Machine-learning estimates, not calculations

| Compound | Space group | System | Functional | Result |
|---|---|---|---|---|
| α-GaN | - | Hf–La complex (Hf_{Ga}–La_{Ga}) | ML-HSE06 | binding energy E_b (> 0 is attractive) for neutral pair from neutral constituents 0.12 eV |
| HfZrO4 | Pc | Te on O's site next to W on Hf's site, an ordered alloy | surrogate HSE06 | binding energy E_b (> 0 is attractive) for (Te_{O}-W_{Hf})⁸⁺ formed from Te_{O}⁶⁺ + W_{Hf}²⁺ -1.14 eV |
| quartz (SiO2) | P3_221 | C–Cd complex (C_{O}–Cd_{Si}) | surrogate HSE06 | binding energy E_b (> 0 is attractive) for (C_{O}-Cd_{Si})⁻ formed from C_{O}⁰ + Cd_{Si}⁻ 2.86 eV |
| wurtzite AlN | - | Mn–O complex (Mn_{Al}–O_{N}) | surrogate HSE06 | binding energy E_b (> 0 is attractive) for neutral pair from neutral constituents 4.12 eV |